Surrogate-model predictions

| formula | symmetry | system | method | remark | result |
|---|---|---|---|---|---|
| alpha-quartz SiO2 | - | nearest-neighbor pair of phosphorus in place of one oxygen atom and germanium substituting for silicon | ML-HSE06 | shallow levels aren't counted | ε(+3/+2) measured down from the conduction band edge 6.78 eV |
| bulk hexagonal BN | - | Zn occupying one B site immediately neighbouring one Sb atom in place of a host B atom | estimated HSE06 | shallow levels aren't counted | depth of the 0/-1 level below the CBM 2.15 eV |
| 4H-SiC | - | substitutional F on the C site directly beside a single F atom replacing C | ML-HSE06 | shallow levels aren't counted | charge transition level (+2/0) below the conduction band minimum 0.99 eV |
| HfZrO4 | Pc | complex of Mn substituting for Zr and a single C atom replacing O at nearest-neighbour separation, an ordered alloy | estimated HSE06 | shallow levels aren't counted | 0/-1 thermodynamic level below the CBM 1.94 eV |
| β-Si3N4 | P63/m | Al on Si's site next to I on N's site | ML-estimated HSE06 | shallow levels aren't counted | depth of the +1/-1 level below the CBM 1.66 eV |
| α-Al2O3 | - | Mg at a site normally held by Al adjacent to Sr on the Al sublattice | ML-predicted HSE06 | shallow levels aren't counted | depth of the 0/-1 level below the CBM 6.82 eV |
| hexagonal La2O3 | P-3m1 | Ca on La's site next to Si on La's site | ML-predicted HSE06 | shallow levels aren't counted | +2/+1 thermodynamic level below the CBM 4.67 eV |
| o-HfO2 | Pca21 | Sn-on-Hf substitution and the Ta-on-Hf substitution on neighbouring sites | estimated HSE06 | shallow levels aren't counted | ε(-6/-7) measured down from the conduction band edge 0.13 eV |